Within ML-r2SCAN, a-(La2O3)0.316(SiO2)0.382(MgO)0.303 (remark: a learned potential made the glass) is found to have an estimated gap with tail states of 4.28 eV.
Within ML-HSE06, a-Ge26As6Se68 (at.%) (remark: a learned potential made the glass) is found to have an estimated band gap Eg excluding band-tail states of 2.33 eV.
Within ML-HSE06, a-As20S80 (at.%) (remark: a learned potential made the glass) is found to have an estimated band gap Eg excluding band-tail states of 2.92 eV.
Within ML-HSE06, a-(Y2O3)0.35(SiO2)0.54(Sc2O3)0.109 (remark: a learned potential made the glass) is found to have an estimated gap with tail states of 5.58 eV.
Within ML-r2SCAN+D3, a-Ga16Ge60S24 (at.%) (remark: a learned potential made the glass) is found to have an estimated band gap Eg excluding band-tail states of 1.46 eV.
a-Ge38Sb6Te6S50 (at.%) was studied in ML-HSE06 (remark: a learned potential made the glass), where its estimated band gap Eg excluding band-tail states equals 2.17 eV.
a-(SiO2)0.667(Sc2O3)0.167(Y2O3)0.167 was studied in ML-HSE06 (remark: a learned potential made the glass), where its estimated gap with tail states equals 5.69 eV.
Within ML-HSE06, amorphous As35Sb22Ge13Te19S11 (remark: a learned potential made the glass) is found to have an estimated band gap Eg excluding band-tail states of 1.42 eV.
a-La0.58Si0.39Y0.03O1.09N0.403 was studied in ML-r2SCAN (remark: a learned potential made the glass), where its estimated gap with tail states equals 3.13 eV.
amorphous As35Si17Ge7Se41 was studied in ML-HSE06 (remark: a learned potential made the glass), where its estimated band gap Eg excluding band-tail states equals 2.16 eV.
amorphous As51Al49 oxynitride with 23% N was studied in ML-HSE06 (remark: a learned potential made the glass), where its estimated gap with tail states equals 3.75 eV.
a-Ga5Sb5Se81S9 (at.%) was studied in ML-r2SCAN+D3 (remark: a learned potential made the glass), where its estimated band gap Eg excluding band-tail states equals 1.39 eV.
Within ML-r2SCAN, a-(SiO2)0.936(Sc2O3)0.064 (remark: a learned potential made the glass) is found to have an estimated gap with tail states of 4.73 eV.
Within ML-HSE06, amorphous Al58Si42 oxide (remark: a learned potential made the glass) is found to have an estimated gap with tail states of 5.63 eV.
Within ML-r2SCAN, a-(Al2O3)0.316(MgO)0.487(SiO2)0.197 (remark: a learned potential made the glass) is found to have an estimated gap with tail states of 3.94 eV.
Within ML-HSE06, a-Ge20As4S76 (at.%) (remark: a learned potential made the glass) is found to have an estimated band gap Eg excluding band-tail states of 3.16 eV.
Within ML-r2SCAN, amorphous Ti44As42La14 oxynitride with 30% N (remark: a learned potential made the glass) is found to have an estimated gap with tail states of 2.14 eV.
amorphous Sb28Si8S64 was studied in ML-r2SCAN+D3 (remark: a learned potential made the glass), where its estimated band gap Eg excluding band-tail states equals 2.01 eV.
amorphous Ge30As3S35Te32 was studied in ML-r2SCAN+D3 (remark: a learned potential made the glass), where its estimated band gap Eg excluding band-tail states equals 1.32 eV.
Within ML-r2SCAN+D3, amorphous Se21Si18Ga4S57 (remark: a learned potential made the glass) is found to have an estimated band gap Eg excluding band-tail states of 2.22 eV.
a-Ge8Si27Te37Se28 (at.%) was studied in ML-HSE06 (remark: a learned potential made the glass), where its estimated band gap Eg excluding band-tail states equals 1.99 eV.
Within ML-r2SCAN+D3, a-Si17Sb7Se37S39 (at.%) (remark: a learned potential made the glass) is found to have an estimated band gap Eg excluding band-tail states of 1.99 eV.
Within ML-HSE06, a-(SiO2)0.533(Al2O3)0.183(MgO)0.284 (remark: a learned potential made the glass) is found to have an estimated gap with tail states of 5.45 eV.
amorphous As61Ti39 oxide was studied in ML-HSE06 (remark: a learned potential made the glass), where its estimated gap with tail states equals 4.23 eV.
a-Si0.7Mg0.3O0.959N0.494 was studied in ML-HSE06 (remark: a learned potential made the glass), where its estimated gap with tail states equals 4.34 eV.
Within ML-HSE06, a-(La2O3)0.341(Ta2O5)0.174(SrO)0.273(SiO2)0.212 (remark: a learned potential made the glass) is found to have an estimated gap with tail states of 5.15 eV.
a-(MgO)0.43(SiO2)0.32(SrO)0.19(TiO2)0.06 was studied in ML-r2SCAN (remark: a learned potential made the glass), where its estimated gap with tail states equals 3.73 eV.
Within ML-r2SCAN+D3, a-Ga7Ge27Si25Te41 (at.%) (remark: a learned potential made the glass) is found to have an estimated band gap Eg excluding band-tail states of 1.17 eV.
a-Si0.79Mg0.21O1.659N0.087 was studied in ML-HSE06 (remark: a learned potential made the glass), where its estimated gap with tail states equals 5.09 eV.
amorphous Sb53Sr39La8 oxynitride with 10% N was studied in ML-r2SCAN (remark: a learned potential made the glass), where its estimated gap with tail states equals 2.67 eV.
Within ML-HSE06, a-Si0.6Al0.37Y0.03O0.957N0.562 (remark: a learned potential made the glass) is found to have an estimated gap with tail states of 4.47 eV.
amorphous Sb15Ge35Se30Te20 was studied in ML-r2SCAN+D3 (remark: a learned potential made the glass), where its estimated band gap Eg excluding band-tail states equals 1.15 eV.